Predictions of a model fitted to DFT for possibly hypothetical materials.

We ran ML-r2SCAN on tetragonal Nb5Si3 in I4/mcm and found that its plasma energy is 3.20 eV. When La4C5 in Pbam is calculated with ML-r2SCAN, the plasma energy is 2.47 eV. We ran ML-r2SCAN on CrPdAu6 in P4/mmm and found that its plasma energy is 5.43 eV. We ran ML-r2SCAN on tetragonal Ti5Zn2Ir in I4/mmm and found that its plasma energy is 2.61 eV. When tetragonal Cu3GaSe4 in I-42m is calculated with ML-r2SCAN, the intraband plasma energy at the r2SCAN level is 3.64 eV. We ran ML-r2SCAN+rVV10 on monoclinic Tl3Cr2PaSe6 in C2/m and found that its plasma energy is 1.40 eV. We ran ML-r2SCAN on orthorhombic TiMo2Ge6 in I222 and found that its plasma energy is 2.04 eV. We ran ML-r2SCAN on Mn2CoSi in I4/mmm and found that its plasma energy is 3.23 eV. We ran ML-r2SCAN on Lu2Mg in I4/mmm and found that its plasma energy is 3.39 eV. We ran ML-r2SCAN on LaRhGe2 in Cmcm and found that its plasma energy is 4.52 eV. We ran ML-r2SCAN+rVV10 on BaLa16P3Se12 in Cmmm and found that its plasma energy is 3.41 eV. We ran ML-r2SCAN on tetragonal KLaSi in P4/nmm and found that its plasma energy is 0.68 eV.